Estimates, from a fitted model

For each compound: ML-estimated electron work function [eV]; ML-estimated Debye temperature [K]; ML-estimated coefficient of thermal conductivity [W/m·K]
MnCrPRh | 4.43 357 4.44
Lu1.92Tb0.08C | 3.12 257 9.3
Cd2O | 4.42 205 13.5
Ag0.97Sb0.03 | 4.38 222 185
ZrC0.819N0.091 | 3.49 658 27.6
GeCoTe2 | 4.87 197 2.66
Mg54Pd17 | 3.57 297 68
Ba0.57Sr0.43TiO3 | 4.33 456 4.01